Values estimated by a neural network for possibly hypothetical materials (not calculations)

Ti2AlN(0001) [P63/mmc]/Al2O3(100) [C2/m] junction by ML-r2SCAN+rVV10 (remark: this method failed a lab check) => ideal work of separation 1.2 J m-2
RbAlGeO4 (Pna21), rubidium vacancy, in the growth environment that most promotes this defect by ML-r2SCAN with HSE06 band edges (remark: further charges may be stable) => formation energy with the Fermi level at midgap 0.8 eV
amorphous W50P21Cu19La10 by ML-r2SCAN (remark: a learned potential made the glass) => volumetric mass density 12.4 g/cm^3
CuAl2(110) [I4/mcm]/PtGeSe(010) [Pca21] interface by ML-r2SCAN+rVV10 with HSE06 band edges (remark: this method failed a lab check) => φBn 0.2 eV
Fr2TlYF6 (100) (Fm-3m), from the bulk band edges by ML-HSE06 => VBM depth below vacuum 6.1 eV
CuPd(110) bonded to wolframite-type InTaO4(010) by ML-r2SCAN+rVV10 (remark: this method failed a lab check) => ideal work of separation 1.4 J m-2
AlInGa4P6 (Fddd) by ML-r2SCAN+rVV10 => predicted bandgap 1.3 eV
junction between GaP and InAsP (P fraction 0.875) grown on GaAs(001) by ML-HSE06 + SOC (remark: this method failed a lab check) => valence band lineup (GaP measured from InAs0.125P0.875) -0.1 eV